ML-DFT (r2SCAN) gives NdHf3F15 in R3m (remark: without LO-TO splitting) a highest Γ-point phonon frequency of 652 1/cm.

ML-r2SCAN+U predicts that Tl3VCr4P6O25 in P212121 (remark: without LO-TO splitting) has a highest Γ-point phonon frequency of 1212 1/cm.